Surrogate-model predictions for known or invented materials.

Calculations on a-Si<sub>0.72</sub>La<sub>0.2</sub>Ti<sub>0.08</sub>O<sub>1.527</sub>N<sub>0.249</sub> with an ML model of a learned potential yield a ρ of 3.33 g/cc. With ML-r²SCAN+rVV10 with HSE06 band edges, we obtain for Pm-3m CoGa(110) on P63/mmc AgAlO2(10-10) (remark: this method failed a lab check) an electron injection barrier of 0.93 eV. Calculations on Sc2WN4 (space group P21/c) with ML-DFT (r2SCAN) yield an estimated energy band gap of 1.73 eV. Calculations on amorphous SiO2/HfO2 with an oxide layer of 75% Mo and 25% Mg with ML-DFT (r2SCAN) (remark: a learned potential made the glass; this method failed a lab check; the HfO2 is largely crystalline) yield a threshold-voltage change (ΔV<sub>TH</sub>) of -0.246 V.